According to ML-G0W0 with spin-orbit coupling, SnNi₂(AsO₄)₂ (P2₁/c, No. 14) has an estimated band gap of 3.90 eV. According to ML-DFT-HSE06, RaYLuF₈ (R-3c, No. 167) has an estimated band gap of 8.85 eV. At the ML-DFT-HSE06 level, Mg2ZnSeS2 (Cm) shows an estimated band gap of 3.70 eV. According to ML-DFT-HSE06, Mg₂Pt₃Ge₂Si₃N₁₀ (Pmc2₁, No. 26) has an estimated band gap of 1.42 eV. According to ML-DFT-HSE06, Hg₂SnF₆ (P-1, No. 2) has an estimated band gap of 3.37 eV. According to ML-DFT-HSE06, YBS₃ (R-3, No. 148) has an estimated band gap of 2.98 eV. At the ML-DD-r2SCANH with spin-orbit coupling level, Pt₂HfO₆ (Pnnm, No. 58) shows an estimated band gap of 2.35 eV. At the ML-DFT-HSE06 level, Ca₄TaNi₄ (P4₂/nmc, No. 137) shows an estimated band gap of 0.00 eV. According to ML-DFT-HSE06, Cs2Rb3NpO6 (C2/m) has an estimated band gap of 3.21 eV. According to ML-DFT-HSE06, Ta₂CRh₂ (R-3m, No. 166) has an estimated band gap of 0.00 eV. At the ML-DFT-HSE06 level, SrTi₂SnO₆ (R32, No. 155) shows an estimated band gap of 2.36 eV. According to ML-DD-RSH-CAM, disodium peroxide (Na₂O₂) (P6₃/mmc, No. 194) has an estimated band gap of 6.65 eV.